Estimated by a model fitted to DFT

Task: estimate the surrogate HSE06 result for an In–Cu defect pair (In_{Hf}–Cuᵢ) in hafnium oxide (HfO₂) (space group Pca2₁) (remark: shallow levels aren't counted).
Answer: trap level Et − Ev (-3/-4) 5.99 eV

Task: estimate the ML-estimated HSE06 result for a Br–vacancy defect pair (BrO–VSn) in tetragonal tin monoxide (remark: shallow levels aren't counted).
Answer: trap level Et − Ev (0/-1) 0.23 eV

Task: estimate the ML-predicted HSE06 result for an O–Na defect pair (O_{P}–Naᵢ) in ZB indium phosphide (remark: shallow levels aren't counted).
Answer: trap level Et − Ev (+1/0) 1.02 eV

Task: estimate the ML-HSE06 result for a Ca–vacancy defect pair (CaZr–VZr) in monoclinic zirconia (remark: shallow levels aren't counted).
Answer: trap level Et − Ev (0/-2) 1.53 eV

Task: estimate the ML-estimated HSE06 result for a La–Sn defect pair (LaSi–SnGe) in zinc blende Si₀.₅Ge₀.₅ (space group F4̄3m) (modeled as an ordered alloy) (remark: shallow levels aren't counted).
Answer: trap level Et − Ev (0/-1) 0.55 eV

Task: estimate the ML-predicted HSE06 result for a Cl–I defect pair (ClN–IN) in hexagonal gallium nitride (remark: shallow levels aren't counted).
Answer: trap level Et − Ev (+2/0) 3.01 eV

Task: estimate the ML-HSE06 result for an Y–F defect pair (Y_{Al}–Fᵢ) in alpha-alumina (remark: shallow levels aren't counted).
Answer: trap level Et − Ev (+1/0) 0.77 eV

Task: estimate the estimated HSE06 result for a S–O defect pair (S_{N}–Oᵢ) in β-silicon nitride (space group P6₃/m) (remark: shallow levels aren't counted).
Answer: trap level Et − Ev (-1/-3) 5.61 eV

Task: estimate the surrogate HSE06 result for an As–Mg defect pair (AsO–MgGa) in IGZO (InGaZnO₄) (space group P2/m) (modeled as an ordered alloy) (remark: shallow levels aren't counted).
Answer: trap level Et − Ev (0/-1) 2.3 eV

Task: estimate the ML-estimated HSE06 result for an As–Hf defect pair (AsO–HfSi) in alpha-quartz silica (remark: shallow levels aren't counted).
Answer: trap level Et − Ev (+4/+3) 0.73 eV

Q: What does ML-HSE06 give for a Be–C defect pair (BeGa–CP) in zinc blende gallium phosphide (space group F4̄3m) (remark: shallow levels aren't counted)?
A: The trap level Et − Ev (+1/0) is 0.04 eV.

Task: estimate the surrogate HSE06 result for interstitial C next to interstitial vanadium (V, which isn't a vacancy) in rutile SnO2 (space group P42/mnm) (remark: shallow levels aren't counted).
Answer: trap level Et − Ev (+1/0) 2.58 eV